{"compound": "Ba2Sr3Be5F20", "space_group": "P-1", "method": "ML-r²SCAN+rVV10", "estimated minimum direct band gap [eV]": 8.25}
{"compound": "GaVO4", "space_group": "I4_1/a", "method": "ML-HSE06", "estimated minimum direct band gap [eV]": 3.97}
{"compound": "GeS3", "space_group": "Cc", "method": "ML-r²SCAN+rVV10", "estimated minimum direct band gap [eV]": 2.31}
{"compound": "SrScAgS3", "space_group": "C2/m", "method": "ML-HSE06", "estimated minimum direct band gap [eV]": 1.61}
{"compound": "Li24Cr3Se3(PO4)8", "space_group": "P321", "method": "ML-HSE06", "estimated minimum direct band gap [eV]": 2.98}
{"compound": "KCaF3", "space_group": "Pm-3m", "method": "ML-HSE06", "estimated minimum direct band gap [eV]": 8.66}
{"compound": "LiRhBr4", "space_group": "P2/m", "method": "ML-HSE06", "estimated minimum direct band gap [eV]": 2.42}
{"compound": "orthorhombic beta-LiAlO2", "method": "ML-r²SCANh", "estimated minimum direct band gap [eV]": 6.96}
{"compound": "NbClF8", "space_group": "Pcca", "method": "ML-HSE06", "estimated minimum direct band gap [eV]": 5.63}
{"compound": "NbTlZn3I6O3", "space_group": "P2", "method": "ML-HSE06", "estimated minimum direct band gap [eV]": 2.95}
{"compound": "TiTa3(VO4)6", "space_group": "P1", "method": "ML-r²SCAN+U", "estimated minimum direct band gap [eV]": 0.75}
{"compound": "PbSc2Te4", "space_group": "Pnma", "method": "ML-r²SCAN+rVV10", "estimated minimum direct band gap [eV]": 1.04}